Surrogate-model predictions

| Formula | System | Method | Binding energy of the 0 complex [eV] |
|---|---|---|---|
| polar orthorhombic HfO2 | Y_Hf substitutional defect and a single N interstitial side by side | ML-predicted HSE06 | 0.39 |